These calculated values have been blurred a little, so none is exact.

We consider VRh/6H-SiC(000-1) (remark: this method failed its lab check), for which the approximate r²SCAN with HSE06 band edges p-type Schottky barrier height is 1.5 eV.
If approximate hybrid DFT (HSE06) is used for interstitial Cl at the Al0.5Ga0.5As/GaAs(001) interface (areal density 1.56 × 10¹⁴ cm⁻²), the resulting change in the band offsets of Al0.5Ga0.5As relative to GaAs is 0.07 eV.
Approximate r²SCAN+rVV10 with HSE06 band edges | GaS on Mo0.75W0.25S2 (remark: this method failed a lab check: barrier for holes) | valence band offset (Mo0.75W0.25S2 relative to GaS) | 0.61 eV
The association energy for Fermi level at the host's own trapped hole's level (energy released on pairing) obtained with approximate hybrid DFT (HSE06) for Sc on Ti's site next to a vacancy of Sr in tetragonal SrTiO3 (I4/mcm) (remark: sensitive to the host's soft mode; the perfect host can distort, which the reference lacks; the host may rearrange around Sc_Ti–v_Sr(0); the host may rearrange around v_Sr(0)) is about 0.4 eV.
Q: What is the approximate HSE06 + spin-orbit coupling conduction band offset (InAs relative to In0.0625Ga0.9375As0.0625Sb0.9375) for the interface of In0.0625Ga0.9375As0.0625Sb0.9375 with InAs grown on Al0.125Ga0.875Sb(001)? A: -0.73 eV.
With exchange and correlation described by approximate DFT (r2SCAN), the energy to transfer the dopant from the GaAs interior to the interface for interfacial Sn occupying Ga or In lattice sites in the In0.25Ga0.75As/GaAs(001) heterostructure (areal density 0.78 × 10¹⁴ cm⁻²) is about -0.03 eV.
If approximate DFT (r2SCAN) is used for interfacial Se occupying As or P lattice sites in the In0.5Ga0.5As/InP(001) heterostructure (areal density 1.43 × 10¹⁴ cm⁻²), the resulting partition energy in In0.5Ga0.5As relative to InP is about -0.09 eV.
We report the approximate r²SCAN+rVV10 with HSE06 band edges valence band offset (CdS relative to Ca2Ge) for P63mc CdS(10-10) on Pnma Ca2Ge(001) as about -2.74 eV.
With the approximate r²SCAN+rVV10 with HSE06 band edges functional, the n-type Schottky barrier height for the L10 NbIr(100)/orthorhombic Sr2Ta2O7(010) interface (remark: this method failed a lab check: a barrier's change between two metals on one substrate) works out to about -0.26 eV.
The approximate PBE0 functional places the trap level E_t − E_v (+6/+5) for Hf_La–N_O in hexagonal La2O3 (remark: the host may rearrange around Hf_La–N_O(+6); Hf_La–N_O(+6) may not be converged; Hf_La–N_O(+5) may not be converged) at about 1.43 eV.
